| Formula | Symmetry | Functional | Average Drude plasma frequency [eV] |
|---|---|---|---|
| UPt2Ga | P6_3/mmc | ML-r2SCAN, from the Fermi surface | 2.95 |